Estimated by a model fitted to DFT

1. SiC in P63mc, interstitial In diffusion, 4H, charge +3: ML-predicted HSE06 migration energy 2.18 eV
2. α-quartz SiO2 in P3221, Ga on Si's site next to Sr on Si's site: estimated HSE06 (remark: shallow levels aren't counted) ε(+1/0) referenced to the valence band edge 1.25 eV
3. InP in F-43m, interstitially diffusing Lu with charge +3, zinc-blende: ML-HSE06 kinetic barrier to long-range diffusion 1.78 eV
4. monoclinic ZrO2, nearest-neighbour pair of Ga occupying one Zr site and the Li interstitial: estimated HSE06 (remark: shallow levels aren't counted) +2/+1 transition level relative to the CBM (downward) 4.88 eV